# ML estimates

| Compound | Symmetry | System | Theory | Remark | Result |
|---|---|---|---|---|---|
| BaAl4O7 | P312 | - | ML-DFT-r2SCAN | - | bulk modulus 123 GPa |
| Mg<sub>2</sub>Al<sub>2</sub>C<sub>2</sub>O<sub>9</sub> | P2/m | (001) face | ML-DFT-r2SCAN | - | valence band maximum below the vacuum level 7.3 eV |
| WO(P<sub>2</sub>O<sub>7</sub>) | C2/m | interstitial H, optimal growth conditions for forming the defect | ML-r²SCAN+rVV10 with HSE06 band edges | further charges may be stable | formation energy ΔE<sub>f</sub> with the Fermi level at the center of the bandgap -0.6 eV |
| BiSc<sub>3</sub>Te<sub>6</sub> | P1 | - | ML-DFT-r2SCAN | - | r2SCAN electronic dielectric constant 14 |
| amorphous Zr<sub>0.56</sub>Hf<sub>0.44</sub>O<sub>1.405</sub>N<sub>0.396</sub> | - | - | ML-r²SCAN with HSE06's shift | a learned potential made the glass; this method failed a lab check | estimated band gap energy by the Tauc method 3.6 eV |
| SrB4O7 | Pmn21 | (110) surface, from the bulk band edges | ML-DFT-HSE06 | - | valence band maximum below the vacuum level 7.6 eV |
| CoLu on amorphous HfO2 | - | - | ML-DFT-r2SCAN | a learned potential made the glass; this method failed a lab check | effective work function of the metal on the dielectric 3.4 eV |
| GaAs/In<sub>0.0625</sub>Ga<sub>0.9375</sub>As heterostructure grown on Al<sub>0.125</sub>Ga<sub>0.875</sub>Sb(001) | - | - | ML-HSE06 + spin-orbit coupling | this method failed a lab check | conduction band discontinuity ΔE<sub>c</sub> (positive if higher in the second layer) 0.0 eV |